compound; symmetry; case; theory; remark; result
tetragonal ScAl2Si; P42/mmc, no. 131; (113) face; ML-r2SCAN; -; surface energy 1.24 J/m²
AuIr5; P-62m; -; ML-r2SCAN; -; bulk modulus 320 GPa
Ra3TcO6; C2/m; at 300 K; ML-r2SCAN+U; -; isotopically pure lattice thermal conductivity 1.31 W/(m K)
Pbcn FeAl3Si2(001)/F-43m AlP(110) contact; -; -; ML-r2SCAN+rVV10 with HSE06 band edges; this method failed a lab check; electron barrier 0.71 eV
monoclinic HfMo2O8; C2/c, no. 15; Nb(Hf); ML-HSE06; further charges may be stable; transition level above valence band (+1/0) 3.38 eV
amorphous B2Sr2O5 on Si; -; -; ML-r2SCAN with hybrid band edges; "a learned potential made the glass; this method failed a lab check"; electron barrier 1.79 eV
HfAl3/H-terminated diamond(001) Schottky junction; -; -; ML-r2SCAN with HSE06 band edges; this method failed a lab check; electron barrier 4.87 eV
triclinic Sr3Hf3As4N2; P-1, no. 2; -; ML-r2SCAN; -; hole mass 0.42 m_e
orthorhombic Sr6AlIn2Ge3; Pnma, no. 62; migration of the strontium vacancy, path: the easiest; ML-r2SCAN on a learned potential's paths; -; migration barrier 0.67 eV
orthorhombic Mg3In2Ga6N10; P21212, no. 18; Ga(i) migration, ion charge: 3, path: the easiest; ML-HSE06 on a learned potential's paths; -; migration barrier 1.08 eV
amorphous Ba93As7 oxide; -; -; ML-r2SCAN; a learned potential made the glass; static dielectric constant 17.6
tetragonal NaAuVH6; P42nm, no. 102; -; ML-r2SCAN+U; -; mean electron mass 0.80 electron masses
monoclinic KBe2B3O7; C2/c, no. 15; -; ML-r2SCAN; -; shear modulus 37.7 GPa
IrSi gate electrode on a-HfO2; -; -; ML-r2SCAN; a learned potential made the glass; unrelaxed work of separation 2.04 J/m²
triclinic ScTi6ZnS4N4; P1, no. 1; -; ML-r2SCAN; -; bulk modulus 159 GPa
Cu3Ni4O4; Ibam; (010) surface; ML-PBEsol; -; surface energy 0.86 J/m²